Values estimated by a neural network (not first-principles results).

ML-DFT (r2SCAN) predicts that Zn at infinite dilution in fcc Ag has a solution energy relative to the elemental solute of -0.06 eV.